Machine-learning estimates, not calculations

ML-predicted HSE06 predicts that the F_O substitutional defect next to Mo substituting for Hf in ferroelectric orthorhombic HfO2 (remark: shallow levels aren't counted) has a thermodynamic charge transition level (-3/-4) from the valence band of 5.6 eV.